Output of a DFT surrogate for possibly hypothetical materials:

When neutral Vac_N in Ni24Zn8N7 (space group Pm-3m) (N-rich conditions) is calculated with ML-r²SCAN, the defect formation enthalpy ΔH_f is 0.2 eV. When a neutral Te vacancy in K2PrTlSiTe9 (space group P2) (Te-rich) is calculated with ML-r2SCAN+rVV10, the defect formation enthalpy ΔH_f is 0.5 eV. We ran ML-r²SCAN on a neutral Pd vacancy in Pd5Sn3 (space group Pbcm) (Pd-rich) and found that its defect formation enthalpy ΔH_f is 0.8 eV. We ran ML-r²SCAN on neutral Vac_O in BaTiGe3O9 (space group P-43n) (O-rich conditions) and found that its defect formation enthalpy ΔH_f is 3.5 eV. We ran ML-r²SCAN on a neutral Co vacancy in Ga4Co2Pd (space group Fd-3m) (Co-rich) and found that its defect formation enthalpy ΔH_f is 0.3 eV. When neutral Vac_Pb in Pb2SeO (space group R-3m) (Pb-rich conditions) is calculated with ML-r2SCAN+rVV10, the defect formation enthalpy ΔH_f is 1.8 eV. When neutral Vac_F in MgMoF4 (space group Cmmm) (F-rich conditions) is calculated with ML-r²SCAN, the defect formation enthalpy ΔH_f is 6.3 eV. We ran ML-r²SCAN on a neutral Au vacancy in NbAu2 (space group P6/mmm) (Au-rich) and found that its defect formation enthalpy ΔH_f is 1.5 eV. We ran ML-r²SCAN on neutral Vac_Zn in Ca5ZnSb3 (space group P3m1) (Zn-rich conditions) and found that its defect formation enthalpy ΔH_f is 0.1 eV. When neutral Vac_O in FeSO5 (space group C2/m) (O-rich conditions) is calculated with ML-r²SCAN, the defect formation enthalpy ΔH_f is 0.8 eV. We ran ML-r²SCAN on neutral Vac_Zr in Hf12ZrN7 (space group R-3) (Zr-rich conditions) and found that its defect formation enthalpy ΔH_f is 3.8 eV. When neutral Vac_Co in Li2CoIn (space group F-43m) (Co-rich conditions) is calculated with ML-r²SCAN, the defect formation enthalpy ΔH_f is 0.1 eV.